Machine-learning estimates, not calculations

[ML-estimated HSE06] beta-Ga2O3 (#12), Ti_Ga–Sr_Ga complex: binding energy of the complex ((Sr_Ga-Ti_Ga)^-1 from Sr_Ga^-1 + Ti_Ga^0, energy released on pairing) = 0.02 eV